A machine-learned model estimated all of the following values to approximate the stated functional; they are not calculations or measurements. Some random noise has been added.

The predicted relaxed separation work (lower of the values for leaving the impurity on the film or on the substrate) for Zr-ended CaZrO3(010) (orthorhombic perovskite structure) coated with Ru(0001), with O at 13.5 atoms per nm² at the boundary (remark: this method failed a lab check: a work of adhesion's change between two substrates), using ML-predicted r2SCAN+rVV10, is about 0.89 J/m2.
Note on one Se atom in place of a host Si atom located at the SiGe(001)/Sc5Si3 boundary (remark: an idealized interface): solute segregation energy (energy with the dopant at its preferred interface site less that with it in the semiconductor) with ML-predicted r2SCAN is -3.0 eV.
For reference, the ML-predicted HSE06 binding energy (energy released when two neutral defects form a neutral pair) for the first-neighbour pair formed by an empty Se lattice site and H substituting for Se in WSe2 (P63/mmc) is -0.05 eV.
Note on an interstitial N atom sitting between the VRh3 film and the Si(111) surface (remark: an idealized interface): segregation energy per atom (most stable interface position minus a position inside the semiconductor) with ML-predicted r2SCAN is -1.49 eV.
Method: ML-predicted HSE06; property: pair binding energy; structure: the La_In substitutional defect as a nearest neighbour of one Co atom in an interstitial position in zinc-blende InP (remark: all defects neutral); value: 0.7 eV.
If you need the segregation energy (minimum dopant energy over interface sites minus its energy within the semiconductor) for an extra Hf atom between lattice sites placed at the SrSi-on-Ge(001) interface (remark: an idealized interface), ML-predicted r2SCAN gives about -2.2 eV.
ML-predicted r2SCAN segregation energy (negative when the best interface site is more stable than a site inside the semiconductor) for an extra Ni atom between lattice sites at the interface between Ti2Pd (relaxed from COD 1522585) and Si(110) (remark: an idealized interface): -2.4 eV.
The ML-predicted HSE06 complex binding energy (sum of the two neutral formation energies minus that of the neutral pair) for a defect pair in germanium with interstitial H next to the Al_i defect is 1.60 eV.
Modelling the Cd(0001)/LaOBr(001) (matlockite structure) stack with a sheet density of 4.7e14 Mn atoms per cm² between the layers (remark: this method failed a lab check: a work of adhesion's change between two substrates) with ML-predicted r2SCAN+rVV10, one finds that the impurity-modified work of separation is about 0.45 J/m2.
The short answer is that the ML-predicted HSE06 interstitial binding energy (relative to the existing neutral cluster and a distant neutral interstitial, positive if bound) for an interstitial Ti atom added to a vacant site bordered by two In in substitutional positions in germanium is 2.25 eV.
The ML-predicted HSE06 binding energy (drop in energy from two distant neutral defects to one neutral pair) for a pair of adjacent defects in bulk 2H-WS2 comprising one Cr atom in an interstitial position and substitutional Pd on the W site is 2.4 eV.
The work of separation (relaxed separated slabs minus the joined interface, per unit area, with the impurity on its preferred side) for Mo(110) on Mo2N(001) (anti-anatase structure) with H at an areal density of 12.0 nm^-2 between them (remark: not checked against measurements), according to ML-predicted r2SCAN, is 2.3 J/m2.
ML-predicted HSE06 | the Pt interstitial added to a complex of one vacancy and one Sn on adjoining lattice sites in Si (Fd-3m) | interstitial detachment energy (cost of moving the added interstitial far from the cluster, all species neutral) | 3.73 eV
Method: ML-predicted HSE06; property: pair binding strength (energy by which the neutral pair lies below its separate neutral constituents); structure: Br on the Se sublattice and an interstitial Li atom side by side in ZnSe (F-43m); value: 0.2 eV.
For a system consisting of a single Si atom replacing N and an interstitial C atom side by side in bulk hexagonal BN, the ML-predicted HSE06 pairing energy (isolated neutral defects minus neutral pair, positive if bound) is 5.6 eV.
For the binding energy (cost of moving the two defects far apart, all species neutral) of Y occupying one Si site directly beside S at a site normally held by Si in SiGe (F-43m), ML-predicted HSE06 yields 1.46 eV.
Our ML-predicted r2SCAN estimate of the separation energy per unit area (after relaxation, impurity kept on the side that minimizes the energy) for Zn(0001) in contact with Al-ended 211 MAX-type Ti2AlC(0001) across an interface containing Cl at 7.1 atoms per nm² (remark: not checked against measurements) is about 0.08 J/m2.
This section concerns the nearest-neighbour pair of S at an interstitial site and O at an interstitial site in Si, whose neutral binding energy (referenced to the two isolated neutral defects, positive if pairing is favoured) in ML-predicted HSE06 is about 0.6 eV.
